Neural-network predictions for known or invented materials (not calculations).

Calculations on boron-hydrogen glass (84 at.% B and 16 at.% H, 3.156 g/cm3) with ML-r2SCAN+rVV10 (remark: a learned potential made the glass) yield a per-atom formation energy of 0.3 eV per atom.

Calculations on the HfSi/GaN(000$\bar{1}$) interface with ML-r2SCAN yield an interface energy of 0.5 J/m².

Calculations on the (Mg_Se + Se_Mg) defect complex in orthorhombic Al$_{5}$Mg$_{4}$Se (space group Immm) (charge: 0) with ML-r2SCAN yield a formation energy of a pair of neighbouring anti-site defects of 1.5 eV.

Calculations on Cu$_{2}$S(100) covered by BaZnOS(010) with ML-r2SCAN+rVV10 with HSE06 band edges yield a valence band lineup (BaZnOS measured from Cu$_{2}$S) of -1.2 eV.

With ML-r2SCAN+rVV10, we obtain for Fm-3m NaCl(100) on I4/mcm Ba3TiS5(001) (remark: this method failed a lab check) an interface separation energy of 0.4 J/m².

With ML-r2SCAN+rVV10 with HSE06 band edges, we obtain for Na$_{2}$Pt(110) [Fm$\bar{3}$m] covered by SnS(100) a valence band lineup (SnS measured from Na$_{2}$Pt) of 0.3 eV.

Calculations on the monoclinic YPd$_{4}$Te$_{6}$Au$_{2}$ (30$\bar{1}$) surface (space group Cm) with ML-r2SCAN yield a surface formation energy of 0.4 J/m².

With ML-r2SCAN+rVV10, we obtain for amorphous Ta32Ge25S43 (remark: a learned potential made the glass) an E of 74 GPa.

With ML-r2SCAN, we obtain for hexagonal TlGaS$_{3}$ (space group P6$_{3}$/mmc) (remark: without LO-TO splitting) a highest optical phonon frequency at Γ of 360 1/cm.

With ML-r2SCAN and r2SCAN+rVV10, we obtain for C14H12S6 (space group C2/c) a static ε$_{r}$ of 4.3.

Calculations on monoclinic Hf$_{2}$Zr$_{3}$N$_{4}$ (space group C2/m) with ML-r2SCAN yield an intraband plasma energy at the r2SCAN level of 3.9 eV.

Calculations on monoclinic GdNb$_{3}$O$_{9}$ (space group C2/c) with ML-r2SCAN+rVV10 yield a rigidity modulus of 25 GPa.